# Output of a DFT surrogate for materials that may not exist (not first-principles results)

ML-r2SCAN with HSE06 band edges run on monoclinic magnesium tungstate (space group P2/c, No. 13), point defect V_{O} (remark: further charges may be stable) finished: transition level above valence band (+1/0) = 3.71 eV
ML-HSE06 hybrid DFT run on orthorhombic Fe3 Se1 Te2 (space group Cmm2, No. 35), point defect Zn_{Se} (remark: further charges may be stable) finished: transition level above valence band (+1/0) = 0.45 eV
ML-HSE06 hybrid DFT run on monoclinic copper iridium sulfide (CuIrS2) (space group P2/m, No. 10), point defect Cr_{Cu} (remark: further charges may be stable) finished: transition level above valence band (+1/0) = 0.85 eV
ML-r2SCAN+rVV10 with HSE06 band edges run on monoclinic potassium antimonide (KSb) (space group P2_1/c, No. 14), point defect Ge_{Sb} (remark: further charges may be stable) finished: transition level above valence band (+1/0) = 0.15 eV